Estimates, from a fitted model

For each compound: ML-estimated band gap [eV]; ML-estimated modulus of rigidity [gigapascals]; ML-estimated mean atomic volume [Å³/atom]; ML-estimated bulk modulus [GPa]
PtH12C2N6Cl6 = 2.80, 5.9, 13.03, 12.4
KEuGeTe4 (No. 4) = 1.02, 8.8, 35.5, 17.9
Cd0.92Zn0.08CN2 = 3.62, 25.3, 13.20, 83
LiMg2AlTe4 = 3.08, 13.0, 31.1, 35.8
Ba1.6308Sr0.1812BrF2.618 (No. 164) = 7.36, 23.4, 21.8, 49.6
RbTbSe4 = 1.69, 18.3, 28.6, 35.7
EuCdSn2S5 = 1.46, 22.7, 23.6, 48.6
Bi1.94Sb0.06TeSe2 = 0.24, 20.4, 30.0, 42.8
Rb1.98Cs0.02PtC2 = 1.96, 16.6, 26.3, 35.9
Sr(GaS2)2 = 3.98, 24.3, 23.6, 40.9
InHCl = 3.86, 7.0, 22.0, 13.7
DyTa0.9P0.1O4 (No. 15) = 4.96, 76, 12.32, 179
Ca3P2S8 (R3c) = 3.29, 19.3, 22.8, 39.6
SmEu2MnSe6 = 0.84, 25.9, 24.8, 62
Ag0.8Al1.2S1.9 = 3.08, 22.0, 20.5, 56
SrBaGe2O6 = 4.60, 41.0, 15.36, 77